P-6m2 WC(11-20) on I-42d CuGaS2(101)
functional: ML-r2SCAN+rVV10
remark: this method failed a lab check
work of separation per unit area: 2.07 J/m2